Surrogate-model predictions

crystal	method	remark	ideal work of separation [J/m^2]
Fm-3m Rb2SnCl6(111) on P21/m V2O5(001)	ML-r2SCAN+rVV10	-	0.2
CoSn2(100) on top of Ti2GaN(0001)	ML-r2SCAN+rVV10	-	3.02
I4/mcm Zr2Ni(211) on Pm-3m HfRu(100)	ML-r2SCAN+rVV10	-	5.16
KBr(100) on top of MnF2(100)	ML-r2SCAN+rVV10	-	0.29
Imm2 Cu2GeTe3(010) on P4/mmm CoPt(101)	ML-r2SCAN+rVV10	-	1.64
monoclinic HfZrO4(10-2) [ferroelectric hafnia (210)] on top of MgTiO3(01-12)	ML-r2SCAN+rVV10	-	2.11
V(110) on WSi2(110) (molybdenum disilicide structure)	ML-r2SCAN+rVV10	this method has passed no lab check, and failed one on pairs that react	5.04
TaN(10-11) (P-62m) on top of Si(100)	ML-r2SCAN+rVV10	this method failed a lab check: work of separation	2.53
ZnTe(111)A on top of hexagonal CdSe(0001)A	ML-r2SCAN+rVV10	-	0.75
cubic SrZrO3(100) on top of SrCuAs(10-10)	ML-r2SCAN+rVV10	-	1
Rh(100) on top of ZnAs2(100)	ML-r2SCAN+rVV10	this method failed a lab check: work of separation	2.33
Pm-3n Nb3Te(100) on P2/c GdTaO4(001)	ML-r2SCAN+rVV10	this method failed a lab check: work of separation	1.73
MgAu(110) on top of BaMg2Sb2(0001)	ML-r2SCAN+rVV10	this method failed a lab check: work of separation	1.04
R-3m Sb(0001) on Pnnm Bi2O2S(110)	ML-r2SCAN+rVV10	this method failed a lab check: work of separation	0.29
R-3m As(0001) on C2/m Ni3Sn4(100)	ML-r2SCAN+rVV10	-	1.44
Pt2Si(101) on top of InBi(102)	ML-r2SCAN+rVV10	-	1.45